Neural-network predictions (not calculations):

1. Pd2IrPtAl2 (space group No. 83): ML-DFT-r2SCAN VLT (10 nm film) 22 %
2. V2RhP (space group R-3m): ML-DFT-r2SCAN VLT (10 nm film) 16 %
3. LaAgIn (space group C2/m): ML-DFT-r2SCAN VLT (10 nm film) 29 %
4. Ca4In2Cu (space group No. 166): ML-DFT-r2SCAN VLT (10 nm film) 37 %
5. Ca3NiPd2 (space group P21/m): ML-DFT-r2SCAN VLT (10 nm film) 36 %
6. Al5In3P (space group P63/mcm): ML-DFT-r2SCAN VLT (10 nm film) 11 %
7. Ba6Ca6AlCu6 (space group No. 140): ML-DFT-r2SCAN VLT (10 nm film) 46 %
8. Mg9InSb3Pd19 (space group P4/mmm): ML-DFT-r2SCAN VLT (10 nm film) 35 %